These calculated values have been blurred a little, so none is exact

At the approximate HSE06 level, the Si_Al-O_i complex in α-Al2O3 [R-3c] shows a transition level above valence band (+1/-1) of 4.24 eV.
According to approximate HSE06, a complex of a N_O substitution and Sr at a La site in rhombohedral LaAlO3 has a binding energy for all-neutral constituents of 0.82 eV.
At the approximate HSE06 level, a complex of a C_O substitution and a F_i interstitial in alpha-quartz SiO2 [P3221] (remark: C_O–F_i(+3) can rearrange into a lower defect; C_O–F_i(+3) may not be converged; C_O–F_i can rearrange into a lower defect; the host may rearrange around C_O–F_i(+3); F_i(+1) can rearrange into a lower defect; F_i can rearrange into a lower defect) shows a binding energy evaluated at the valence band's top of 4.24 eV.
At the approximate HSE06 level, Sc on the Al site paired with a Sc atom occupying an Al site in wurtzite AlN [P63mc] shows a fixed-charge binding energy for Sc_Al(0) + Sc_Al(0) + e⁻ → Sc_Al–Sc_Al(-1) of 0.03 eV.
At the approximate HSE06 level, a nearest-neighbor pair of O replacing a N atom and substitutional O on the N sublattice in β-Si3N4 shows a +2/0 thermodynamic level (from VBM) of 2.88 eV.
At the approximate HSE06 level, substitutional chlorine on the oxygen sublattice paired with a magnesium atom occupying a gallium site in β-Ga2O3 shows a binding energy evaluated at the host's own trapped hole's level of 0.01 eV.
At the approximate HSE06 level, the B_Si-C_Si pair in 3C-SiC shows a depth of the +1/0 level below the CBM of 1.95 eV.
According to approximate r2SCAN, migration of interstitial manganese in SnO2 [P42/mnm] (rutile, charge +3, unpaired electrons: 4) has a migration barrier (along [0 0 1]) of 0.74 eV.
At the approximate r2SCAN level, the -1 state of mobile interstitial Cl in zinc-blende InP shows a migration barrier (in all three dimensions) of 1.05 eV.
At the approximate HSE06 level, In on Ga's site next to interstitial Li in wurtzite GaN [P63mc] shows a binding energy, neutral complex from neutral partners of -0.21 eV.
According to approximate HSE06, the first-neighbour pair formed by B substituting for Si and C at an interstitial site in diamond cubic Si [Fd-3m] has an energy of the +1/0 transition below the conduction band bottom of 0.83 eV.
At the approximate HSE06 level, copper migration by the interstitial mechanism in ZrO2 [P21/c] (monoclinic, charge +1) shows a migration barrier (within the (1 0 0) plane) of 1.59 eV.